Surrogate-model predictions for possibly hypothetical materials (not simulated directly):

ML-r2SCAN+rVV10 run on Cd (0001) on Al₂O₃ (112̄0) (corundum structure) (remark: this method failed a lab check) finished: reversible work per unit area to separate the interface into two free surfaces = 0.6 J m-2
ML-r2SCAN with HSE06's shift run on Ge₃₈As₁₈Se₄₄ glass (remark: a learned potential made the glass; this method failed a lab check) finished: predicted Tauc band gap = 1.0 eV
ML-r2SCAN+rVV10 run on cubic Cs₂Pr₂S₂Se₄Sn (P2₁3, #198) finished: average electron effective mass = 1.2 m₀
ML-r2SCAN+rVV10 with HSE06 band edges run on Fd3̄m Si (100)/P6₃/mmc InSe (0001) heterojunction finished: VBO (Si relative to InSe) = 0.2 eV